Machine-learned estimates follow: all values approximate what the named method would give, and none is a calculation or measurement. Some random noise has been added.

Method: ML-predicted r²SCAN; property: work of separation (relaxed separated slabs minus the joined interface, per unit area, with the impurity on its preferred side); structure: the Ag(001)/Sr-terminated SrHfO$_{3}$(010) interface after the addition of 7.5 atoms/nm² of Cl (remark: not checked against measurements); value: about 0.6 J/m².
The ML-predicted r2SCAN+rVV10 prediction for the relaxed work of separation of the Os(0001)/MoN(10$\bar{1}$0) interface after the addition of 3.9e14 atoms/cm² of N (remark: this method has passed no lab check, and failed one on pairs that react) is 2.7 J/m².
When a film of Au(111) on corundum-type Ga$_{2}$O$_{3}$(11$\bar{2}$0) with O at a coverage of 0.82 ML at the interface (remark: this method failed a lab check: a work of adhesion's change between two substrates) is treated with ML-predicted r2SCAN+rVV10, the work of adhesion (energy per area to part the interface into relaxed surfaces, leaving the impurity where the energy is lower) is 0.84 J/m².
With the ML-predicted r2SCAN+rVV10 functional, the relaxed adhesion energy (work per area to split the interface, minimized over which surface keeps the impurity) for W(110) on NbN(110) with Cr at a coverage of 0.58 ML trapped beneath the film (remark: this method has passed no lab check, and failed one on pairs that react) works out to 5.6 J/m².
Method: ML-predicted r2SCAN+rVV10; property: interfacial work of separation (both surfaces relaxed, impurity retained by the one that binds it more strongly); structure: Zn(0001) in contact with Ti-terminated Ti$_{2}$AlC(0001) across an interface containing a sheet density of 1.2e15 S atoms per cm² (remark: this method has passed no lab check, and failed one on pairs that react); value: 1.0 J/m².
Modelling the interface between Rh(111) and LaPO$_{4}$(010) containing 12.8 Mn atoms per square nanometre (remark: not checked against measurements) with ML-predicted r²SCAN, one finds that the separation energy per unit area (after relaxation, impurity kept on the side that minimizes the energy) is 0.78 J/m².
The interfacial work of separation (both surfaces relaxed, impurity retained by the one that binds it more strongly) obtained with ML-predicted r²SCAN for the Ag(111)-on-C-terminated WC(0001) interface carrying 7.8e14 C atoms per square centimetre (remark: not checked against measurements) is 0.7 J/m².
Note that the ML-predicted r2SCAN+rVV10 relaxed separation work (lower of the values for leaving the impurity on the film or on the substrate) for Cu(111)/La$_{2}$SiO$_{5}$(100) with C at an areal density of 4.8 nm^-2 between film and substrate (remark: this method failed a lab check: a work of adhesion's change between two substrates) is 1.0 J/m².
Within the ML-predicted r2SCAN+rVV10 approximation, the film-substrate work of separation (including relaxation, with the impurity remaining on the surface where it is more stable) for Pt(001) deposited over a sheet density of 6.8e14 C atoms per cm² on LiCl(001) (remark: this method failed a lab check: a work of adhesion's change between two substrates) takes the value 0.5 J/m².
Result for an overlayer of Re(0001) on Hf-terminated SrHfO$_{3}$(010) with S at 3/4 monolayer coverage at the buried interface (remark: not checked against measurements), ML-predicted r²SCAN level, interfacial work of separation: 0.30 J/m².
The predicted interfacial work of separation for the Au(111)/LiTaO$_{3}$(10$\bar{1}$0) interface with S at a dose of 1.1e15 cm^-2 (remark: not checked against measurements), using ML-predicted r²SCAN, is about 0.01 J/m².
Density functional theory with ML-predicted r²SCAN puts the separation energy per unit area (after relaxation, impurity kept on the side that minimizes the energy) for the Rh(001)/tetragonal zirconia-type HfO$_{2}$(001) stack with an amount of Mn equivalent to 1/3 ML between the layers (remark: not checked against measurements) at about 1.3 J/m².
Modelling MgB$_{2}$(10$\bar{1}$1) coated with Cu(001), with F at a coverage of 0.38 ML at the boundary (remark: this method has passed no lab check, and failed one on pairs that react) with ML-predicted r2SCAN+rVV10, one finds that the separation energy per unit area (after relaxation, impurity kept on the side that minimizes the energy) is 0.75 J/m².
With exchange and correlation described by ML-predicted r²SCAN, the work of separation (relaxed, with the impurity staying on whichever surface gives the lower energy) for Hf-terminated HfB$_{2}$(0001) covered first with a sheet density of 1.3e15 C atoms per cm² and then with Ag(111) (remark: not checked against measurements) is about 1.2 J/m².
For Sb(0001) in contact with ZrO2-terminated BaZrO$_{3}$(001) across an interface containing 4.9 Cr atoms per square nanometre (remark: this method failed a lab check: a work of adhesion's change between two substrates), the work of separation after relaxation at the ML-predicted r2SCAN+rVV10 level of theory is about 0.8 J/m².
Note that the ML-predicted r²SCAN relaxed adhesion energy (work per area to split the interface, minimized over which surface keeps the impurity) for a film of In(101) on ZrSi$_{2}$(001) with 2.7e14 atoms/cm² of C at the interface (remark: not checked against measurements) is 1.2 J/m².
For reference, the ML-predicted r2SCAN+rVV10 relaxed adhesion energy (work per area to split the interface, minimized over which surface keeps the impurity) for B-terminated ZrB$_{2}$(0001) coated with NiAl(110), with N impurities at 9.2e14 cm⁻² at the boundary (remark: this method has passed no lab check, and failed one on pairs that react) is 2.1 J/m².
